Machine-learning estimates for materials that may not exist (not simulated directly):

amorphous SiO2/HfO2 with an oxide layer of 50% Hg and 50% Pm
functional: ML-r2SCAN meta-GGA
remark: a learned potential made the glass; this method failed a lab check; the HfO2 is largely crystalline
V_th shift: -0.736 V

InSe(0001) [P6₃/mmc] on a SiC₂N₄(100) [Pn3̄m] substrate
functional: ML-r²SCAN+rVV10
remark: this method failed a lab check
W_sep: 0.27 J m-2

melt-quenched amorphous barium niobium aluminum oxynitride (Ba₀.₈₅Nb₀.₁₃Al₀.₀₂O₁.₁₁₇N₀.₀₅₉)
functional: ML-r²SCAN+rVV10
remark: a learned potential made the glass
elastic modulus: 39.5 GPa

Se₁₆SnZn₁₄ (Cm)
functional: ML-r2SCAN meta-GGA
K_0: 58 GPa

NdS(100) [Fm3̄m] deposited on MgS(100) [Fm3̄m]
functional: ML-r²SCAN+rVV10 with HSE06 band edges
remark: this method failed a lab check; 4f levels left out
n-SBH: 0.45 eV

Al₀.₂₅In₀.₇₅As/Cd₀.₀₆₂₅Zn₀.₉₃₇₅Te, pseudomorphic on Al₀.₄₃₇₅Ga₀.₅₆₂₅Sb(001)
functional: ML-HSE06 + SOC
remark: this method failed a lab check
ΔE_v (first layer relative to the second layer): 0.06 eV

DyEr₂GaTe₂ (I4mm), (110) surface
functional: ML-RPBE
RPBE-calculated hydrogen adsorption energy ΔE_H*: -0.26 eV

Sb₂Te₃(0001) [R3̄m] covered by AlInP₂(001) [P4̄m2] [zincblende (100)]
functional: ML-r²SCAN+rVV10 with HSE06 band edges
ΔE_v (film relative to the substrate): -0.05 eV